FeO6PSb2 (#122) | ML-DFT (r2SCAN) | high-frequency dielectric constant 4.4